# Estimates from a network trained on simulations (not simulated directly)

Compound & Space group & Theory & Result \\
\hline
FeCrO$_{4}$ (iron(II) chromate) & P2/c & ML-r2SCAN+U & free-carrier plasma frequency 0.8 eV \\
W$_{2}$Cr$_{3}$Fe & R$\bar{3}$m & ML-r²SCAN & free-carrier plasma frequency 3.3 eV \\
NiAs$_{12}$Ir & R$\bar{3}$m & ML-r²SCAN & plasma energy ħω_p (r2SCAN) 2.7 eV \\
V$_{5}$Ge & Cmmm & ML-r²SCAN & free-carrier plasma frequency 3.1 eV \\
Sc$_{2}$Fe$_{2}$S$_{2}$C & C2/m & ML-r²SCAN & free-carrier plasma frequency 1.8 eV \\
La$_{5}$InAl$_{5}$ & P$\bar{6}$m2 & ML-r²SCAN & free-carrier plasma frequency 2.1 eV \\
CrPd$_{4}$In$_{3}$ & I4/mmm & ML-r²SCAN & free-carrier plasma frequency 4.7 eV \\
SrPd$_{2}$Y$_{3}$ & P6/mmm & ML-r²SCAN & free-carrier plasma frequency 2.9 eV \\
SrV2Cr4NiGe3 & P2 & ML-r²SCAN & free-carrier plasma frequency 1.6 eV \\
Hf$_{2}$Ru & I4/mmm & ML-r²SCAN & free-carrier plasma frequency 4.3 eV \\
SrPb$_{4}$Se$_{8}$ & R$\bar{3}$m & ML-r2SCAN+rVV10 & free-carrier plasma frequency 1.9 eV \\
Mn7NbAl7Zn7S30 & P-62m & ML-r²SCAN & free-carrier plasma frequency 0.5 eV \\
AlFeNi$_{2}$Rh$_{3}$ & Pma2 & ML-r²SCAN & free-carrier plasma frequency 3.9 eV \\
Bi$_{3}$SeTe$_{3}$ & Cm & ML-r2SCAN, from the Fermi surface & ⟨ħω_p⟩ 3.3 eV \\
Y$_{3}$Mg$_{2}$RhIr$_{2}$Zn & Amm2 & ML-r²SCAN & free-carrier plasma frequency 3.2 eV \\
YAu$_{6}$Si & P4/mmm & ML-r²SCAN & free-carrier plasma frequency 4.9 eV \\
BiCoRuO6 & P312 & ML-r2SCAN+U & free-carrier plasma frequency 1.6 eV \\
RbPtAg & Pc & ML-r²SCAN & free-carrier plasma frequency 2.9 eV \\
SrTa$_{4}$S$_{8}$ & Pm & ML-r2SCAN+rVV10 & free-carrier plasma frequency 2.0 eV \\
Ba$_{3}$Pt$_{4}$Si$_{16}$ & I4/mmm & ML-r²SCAN & free-carrier plasma frequency 3.3 eV \\
ZrTiPd2 & P4/mmm & ML-r²SCAN & free-carrier plasma frequency 4.7 eV \\
Zr$_{2}$AgGe$_{2}$ & P4/mbm & ML-r²SCAN & free-carrier plasma frequency 2.8 eV \\
Hf$_{5}$Fe$_{5}$Ni$_{5}$Ir$_{3}$Pt$_{2}$ & P$\bar{3}$m1 & ML-r²SCAN & free-carrier plasma frequency 2.5 eV \\
Nb$_{5}$ScFe$_{6}$ & P4$_{2}$/nmc & ML-r²SCAN & free-carrier plasma frequency 3.7 eV \\
SrCuSnSb & Cmcm & ML-r2SCAN+rVV10 & free-carrier plasma frequency 4.3 eV \\
Ca$_{4}$Rh$_{2}$CuZn & P$\bar{6}$m2 & ML-r2SCAN+rVV10 & free-carrier plasma frequency 3.4 eV \\
CrInGa3FeNi2 & Pmm2 & ML-r²SCAN & free-carrier plasma frequency 2.6 eV \\
Eu$_{2}$Zn$_{3}$Si$_{6}$Ni$_{5}$ & P$\bar{4}$2c & ML-r2SCAN, from the Fermi surface & ⟨ħω_p⟩ 3.6 eV \\
LaYPd$_{8}$ & P31m & ML-r2SCAN, from the Fermi surface & ⟨ħω_p⟩ 3.1 eV \\
AlSi$_{4}$ & Ccce & ML-r2SCAN, from the Fermi surface & ⟨ħω_p⟩ 4.2 eV \\
Nb$_{2}$PtN & Cmcm & ML-r²SCAN & free-carrier plasma frequency 4.1 eV \\
Mg$_{4}$PdIn$_{3}$ & P4/mmm & ML-r²SCAN & free-carrier plasma frequency 7.7 eV \\